Machine-learning estimates, not calculations

Calculations on the AgGaSe2(103) [I-42d]/CsBr(110) [Pm-3m] interface with surrogate r2SCAN+rVV10 yield an interface separation energy of 0.27 J/m2.
Calculations on the TaSe3(001) [P21/m]/ZrO2(101) [P42/nmc] interface with surrogate r2SCAN+rVV10 (remark: this method failed a lab check: work of separation) yield an interface separation energy of 0.33 J/m2.
Calculations on P-3m1 ZrSe2(0001) on P-3m1 CaMg2As2(10-11) with surrogate r2SCAN+rVV10 yield an interface separation energy of 0.46 J/m2.
With surrogate r2SCAN+rVV10, we obtain for Pbcn Mo2C(101) on P63/mmc Zn(0001) an interface separation energy of 2.97 J/m2.
With surrogate r2SCAN+rVV10, we obtain for Fm-3m Au(110) on Fm-3m YP(100) an interface separation energy of 1.62 J/m2.
With surrogate r2SCAN+rVV10, we obtain for the YB12(100) [Fm-3m]/ZnO(10-10) [P63mc] interface (remark: this method failed a lab check: work of separation) an interface separation energy of 2.32 J/m2.
Calculations on the Mg3Sb2(10-11) [P-3m1]/RbLaS2(10-14) [R-3m] interface with surrogate r2SCAN+rVV10 yield an interface separation energy of 0.69 J/m2.
With surrogate r2SCAN+rVV10, we obtain for the Au(110) [Fm-3m]/CoAl2O4(100) [Fd-3m] interface (remark: this method failed a lab check: work of separation) an interface separation energy of 1.24 J/m2.
With surrogate r2SCAN+rVV10, we obtain for the BaO(001)–Ce(001) interface (remark: this method failed a lab check: a work of adhesion's change between two substrates) a work of interfacial separation per unit area of 1.15 J/m2.
With surrogate r2SCAN+rVV10, we obtain for the N-terminated Ti3AlN(111)–NiAl(110) interface (remark: this method has passed no lab check, and failed one on pairs that react) a work of interfacial separation per unit area of 2.76 J/m2.
Calculations on the La(100) [Fm-3m]/W(111) [Im-3m] interface with surrogate r2SCAN+rVV10 yield an interface separation energy of 3.55 J/m2.
With surrogate r2SCAN+rVV10, we obtain for the Nb5Te4(100) [I4/m]/Ti5Te4(100) [I4/m] interface an interface separation energy of 1.57 J/m2.
With surrogate r2SCAN+rVV10, we obtain for the Y5Si3(10-10) [P63/mcm]/CoSi(100) [P213] interface an interface separation energy of 3.03 J/m2.
Calculations on the LaGa2(10-12) [P6/mmm]/TaN(10-10) [P-6m2] interface with surrogate r2SCAN+rVV10 yield an interface separation energy of 1.72 J/m2.
With surrogate r2SCAN+rVV10, we obtain for the CoPt(101) [P4/mmm]/BaHI(001) [P4/nmm] interface (remark: this method failed a lab check: work of separation) an interface separation energy of 0.77 J/m2.
Calculations on the TbZn(111) [Pm-3m]/BaAg5(0001) [P6/mmm] interface with surrogate r2SCAN+rVV10 yield an interface separation energy of 2.08 J/m2.
With surrogate r2SCAN+rVV10, we obtain for the Co2MnGa(100) [Fm-3m]/CaZrO3(010) [Pnma] interface (remark: this method failed a lab check: work of separation) an interface separation energy of 2.05 J/m2.
Calculations on the CoSi(111) [P213]/NaScO2(0001) [R-3m] interface with surrogate r2SCAN+rVV10 (remark: this method failed a lab check: work of separation) yield an interface separation energy of 0.92 J/m2.
With surrogate r2SCAN+rVV10, we obtain for the NaBr(100) [Fm-3m]/Sr2PdO3(001) [Immm] interface an interface separation energy of 0.59 J/m2.
Calculations on the Cr2O3(01-12) [R-3c]/Cs2ZrCl6(100) [Fm-3m] interface with surrogate r2SCAN+rVV10 yield an interface separation energy of 0.29 J/m2.
Calculations on the Ti2GaN(0001) [P63/mmc]/CaI2(0001) [P-3m1] interface with surrogate r2SCAN+rVV10 (remark: this method failed a lab check: work of separation) yield an interface separation energy of 0.33 J/m2.
Calculations on the Ti2N(110) [P42/mnm]/RbYS2(0001) [R-3m] interface with surrogate r2SCAN+rVV10 (remark: this method failed a lab check: work of separation) yield an interface separation energy of 0.8 J/m2.
With surrogate r2SCAN+rVV10, we obtain for R-3m RbTmS2(0001) on P-3m1 MgO2H2(0001) an interface separation energy of 0.2 J/m2.
Calculations on the Cu(111) [Fm-3m]/MoP(10-11) [P-6m2] interface with surrogate r2SCAN+rVV10 yield an interface separation energy of 3.32 J/m2.
Calculations on the Ti5Si3(0001) [P63/mcm]/SrSiO3(10-1) [C2/c] interface with surrogate r2SCAN+rVV10 (remark: this method failed a lab check: work of separation) yield an interface separation energy of 1.23 J/m2.
Calculations on the Pt2Si(101) [I4/mmm]/KAuO2(001) [Pmmm] interface with surrogate r2SCAN+rVV10 (remark: this method failed a lab check: work of separation) yield an interface separation energy of 0.49 J/m2.
With surrogate r2SCAN+rVV10, we obtain for the LaZn5(11-21) [P6/mmm]/TeO2(101) [P41212] interface (remark: this method failed a lab check: work of separation) an interface separation energy of 2.2 J/m2.
With surrogate r2SCAN+rVV10, we obtain for the MoGe2(001) [Pnma]/Xe(100) [Fm-3m] interface (remark: this method failed a lab check: work of separation) an interface separation energy of 0.23 J/m2.
With surrogate r2SCAN+rVV10, we obtain for P63/mmc Hf(10-10) on P-3m1 SnSe2(0001) (remark: this method failed a lab check: work of separation) an interface separation energy of 3.57 J/m2.
Calculations on Fd-3m C(110) on P-3m1 MgBe2N2(0001) with surrogate r2SCAN+rVV10 yield an interface separation energy of 0.75 J/m2.
Calculations on the RhSi(110)–Ce(001) interface with surrogate r2SCAN+rVV10 (remark: this method has passed no lab check, and failed one on pairs that react) yield a work of interfacial separation per unit area of 3.09 J/m2.
With surrogate r2SCAN+rVV10, we obtain for the Nb3S4(10-10) [P63/m]/Ta2N(0001) [P-31m] interface an interface separation energy of 2.84 J/m2.